Surrogate-model predictions

Pm-3m TiRe(110) on Fm-3m ScS(100)
functional: ML-r2SCAN+rVV10
work of separation: 2.54 J/m²

B2 HoRh (111)/hcp Lu (10-11) junction
functional: ML-r2SCAN+rVV10
work of separation: 3.43 J/m²

I-42d MgGeAs2(001) on P4/nmm SrTiN2(001)
functional: ML-r2SCAN+rVV10
work of separation: 0.6 J/m²

R-3c LaCuO3(01-12) on P63/mmc Os(10-11)
functional: ML-r2SCAN+rVV10
work of separation: 4.5 J/m²

Fm-3m Ir(100) on Fm-3m CsF(110)
functional: ML-r2SCAN+rVV10
remark: this method failed a lab check: work of separation
work of separation: 0.7 J/m²

Al(001) on OsB2(110) (ruthenium diboride structure)
functional: ML-r2SCAN+rVV10
remark: this method has passed no lab check, and failed one on pairs that react
work of separation: 2.81 J/m²

hexagonal SrCuAs (10-10)/orthorhombic BaCeO3 (010) junction
functional: ML-r2SCAN+rVV10
work of separation: 0.92 J/m²

Pm-3n V3Sn(100) on I4/mcm Ta5Ge3(110)
functional: ML-r2SCAN+rVV10
work of separation: 4.14 J/m²

P63/mmc Ru(10-11) on P4/mmm TiAl(101)
functional: ML-r2SCAN+rVV10
work of separation: 5.66 J/m²

Fd-3m ZnCr2O4(110) on Fm-3m KH(100)
functional: ML-r2SCAN+rVV10
work of separation: 1.09 J/m²

cubic Ti2C (100)/cubic CsAu (100) junction
functional: ML-r2SCAN+rVV10
remark: this method failed a lab check: work of separation
work of separation: 1.6 J/m²

orthorhombic Ni3B (010)/hexagonal AlB2 (10-11) junction
functional: ML-r2SCAN+rVV10
work of separation: 4.84 J/m²